Approximate values: calculated results with some random noise added.

Evaluating the binding energy Eb (energy released on pairing) for (Zr_Si–K_i)′ from Zr_Si^{×} + K_i′ for the zirconium–potassium complex (Zr_Si–K_i) in low quartz (silicon(IV) oxide) (remark: the host may rearrange around Zr_Si–K_i(-1); Zr_Si–K_i(-1) may not be converged; the host may rearrange around K_i(-1)) with approximate DFT (r2SCAN) gives 0.2 eV.
Method: approximate PBE0; property: binding energy Eb (energy released on pairing) for (Sc_Hf–Cu_i)^{••} from Sc_Hf′ + Cu_i^{•••}; structure: the scandium–copper complex (Sc_Hf–Cu_i) in baddeleyite-type hafnium(IV) oxide; value: about 1.0 eV.
When the gallium–vacancy complex (Ga_In–Va_In) in bixbyite diindium trioxide is treated with approximate DFT (r2SCAN), the binding energy Eb (energy released on pairing) for (Ga_In–Va_In)′′′ from Ga_In^{×} + Va_In′′′ is about 0.47 eV.
Approximate hybrid DFT (HSE06) | the aluminum–arsenic complex (Al_C–As_C) in cubic diamond (carbon) | binding energy Eb (energy released on pairing) for (Al_C–As_C)^{••} from Al_C^{•} + As_C^{•} | 0.1 eV
Property: binding energy Eb (energy released on pairing) for (La_Ca–O_F)^{••} from La_Ca^{•} + O_F^{•}; system: the lanthanum–oxygen complex (La_Ca–O_F) in fluorite calcium difluoride (remark: the host may rearrange around La_Ca–O_F(+2); the host may rearrange around O_F(+1)); approximate PBE0 value: about -0.61 eV.
Applied to the fluorine–germanium complex (F_O–Ge_In) in bixbyite diindium trioxide, approximate DFT (r2SCAN) gives the binding energy Eb (energy released on pairing) for (F_O–Ge_In)^{••} from F_O^{•} + Ge_In^{•} as 0.0 eV.
Question: For the magnesium–magnesium complex (Mg_Al–Mg_Al) in corundum (aluminum(III) oxide), what is the binding energy Eb (energy released on pairing) for (Mg_Al–Mg_Al)^{×} from Mg_Al^{×} + Mg_Al^{×} in approximate hybrid DFT (HSE06)? Answer: about 0.38 eV.
With the approximate hybrid DFT (HSE06) functional, the binding energy Eb (energy released on pairing) for (C_Al–C_Al)^{••••} from C_Al^{••} + C_Al^{••} for the carbon–carbon complex (C_Al–C_Al) in corundum (aluminum(III) oxide) works out to about 0.4 eV.
For reference, the approximate PBE0 binding energy Eb (energy released on pairing) for (Zr_Si–Na_i)′ from Zr_Si^{×} + Na_i′ for Zr on Si's site next to interstitial Na in alpha-quartz SiO2 (P3221) (remark: the host may rearrange around Zr_Si–Na_i(-1); the host may rearrange around Na_i(-1)) is 1.46 eV.
